At the ML-r2SCAN meta-GGA level, Sc₃Hf₂Sn₃ intermetallic (Pnma) shows a bare plasma frequency ω_pl of 1.80 eV.
At the ML-r²SCAN and r²SCAN+rVV10 level, Ga2SbAs3 (Cmc21) shows a static dielectric constant ε_0 of 15.9.
According to ML-r²SCAN on a learned potential's paths, migration of the Mg vacancy in magnesium acetylide (MgC₂) (P-6m2) (ion charge: 3, path: the easiest) has a migration barrier of 0.66 eV.
According to ML-r2SCAN meta-GGA, the strontium aluminum zinc oxide Sr₇Al₄Zn₃O₁₆ (Cc) has a conduction-band effective mass of 0.44 m₀.
According to ML-BEEF-vdW, Cs₂HoHfTaO₇ (P-4m2) has a formation energy from the elements of -2.99 eV atom⁻¹.
According to ML-GGA-PBEsol, a (310)-oriented surface of sodium scandium gallium sulfide NaSc₄GaS₄ (I4/m) has a work function of 3.49 eV.
According to ML-HSE06 hybrid DFT, the aluminum iridium oxide Al₃IrO₇ (P-1) has a predicted E_g of 1.55 eV.
According to ML-r2SCAN meta-GGA, an isolated Rh solute atom in silver (Ag) has a solution energy relative to the elemental solute of 0.75 eV.
At the ML-r²SCAN+U level, Ca₁₂VNi₃Se₆O₁₈ (Cm) shows a predicted E_g of 0.27 eV.
At the ML-GGA-PBEsol level, UInGeOs₂ (I4/mmm) shows a shear modulus of 55 GPa.
According to ML-r²SCAN+rVV10, a Ta(111) contact to antimonene monolayer has an unrelaxed work of adhesion of 5.26 J m-2.
According to an ML model of the study of a defect (r²SCAN, against HSE06's band edges), F on O's site in C13H11ClN2O2 (P-1) (remark: further charges may be stable) has a defect formation energy (DFE) with E_F at the center of the band gap, under defect-favoring growth conditions of 1.56 eV.
At the ML-r2SCAN meta-GGA level, the copper iridium oxide Cu₂IrO₆ (Pnnm) shows a predicted E_g of 0.00 eV.
According to ML-HSE06 hybrid DFT, the sodium silver chloride NaAgCl₂ (R-3m) has a predicted E_g of 4.06 eV.
According to ML-r²SCAN+rVV10, the Ru(0001)/ZnTiO₃(0001) (ilmenite structure) interface (remark: this method failed a lab check) has a reversible work per unit area to separate the interface into two free surfaces of 1.36 J m-2.
According to ML-GGA-PBEsol, the lutetium scandium zinc germanide Lu₈Sc₃Zn₁₀Ge₁₄ (P2) has a predicted E_g of 0.00 eV.
At the ML-r²SCAN+rVV10 level, a NbC(100) contact to InSe monolayer shows an unrelaxed work of adhesion of 0.53 J m-2.
At the ML-r2SCAN meta-GGA level, the chromium hafnium nitride Cr₂Hf₃N₆ (P6₃/mcm) shows a bulk modulus K of 230 GPa.
At the ML-r2SCAN meta-GGA level, Ca5Ti3VBrO13 (Cc) shows a directionally averaged lattice thermal conductivity κ_l at 300 K for a monoisotopic composition (Peierls–Boltzmann equation, r2SCAN) of 1.86 W m-1 K-1.
According to ML-HSE06, on the structure from r²SCAN+U, the cobalt tin tantalum oxide CoSnTa₂O₈ (P-42₁m) has an optical permittivity ε_opt of 4.55.
According to ML-r²SCAN with HSE06 band edges, HfGa3 on Ge(110) (remark: this method failed a lab check) has an n-type barrier height of 0.52 eV.
At the ML-r2SCAN meta-GGA level, CuMgTh2Se4 (P2/m) shows a shear modulus of 29.4 GPa.
At the ML-r²SCAN on a learned potential's paths level, interstitial Cd diffusion in calcium cadmium sulfide Ca₂CdS₃ (P-3m1) (ion charge: 3, path: the easiest) shows a migration barrier of 0.55 eV.
At the ML-r2SCAN meta-GGA level, the potassium yttrium copper selenide KY₂CuSe₄ (Cmcm) shows a static dielectric constant ε_0 of 14.4.